an ML model of the study of adsorption in HSE06 (starting from r²SCAN's structures) gives the (100) surface of Ba2Ag2Sn3Te4Se2 (Cmc21) a CO adsorption energy (HSE06) of -0.21 eV.

ML-RPBE predicts that a (0001) slab of Ti$_{3}$Ni$_{2}$Pt$_{2}$AlSi$_{4}$ (R3m) has a RPBE adsorption energy of S of -1.05 eV.

an ML model of the study of adsorption in HSE06+D4 (starting from r²SCAN's structures) gives a (101) slab of ZrPdGe (Pnma) a HSE06-D4 adsorption energy of NH$_{3}$ of -1.36 eV.

ML-RPBE predicts that a (20$\bar{1}$) slab of HfNi$_{3}$P$_{2}$ (C2/m) has a RPBE adsorption energy of O of -0.97 eV.